Values estimated by a neural network for possibly hypothetical materials (not first-principles results)

Calculations on Pt2GeO6 [#162] with ML-r2SCAN yield a predicted gap slope with log volume of -3.88 eV.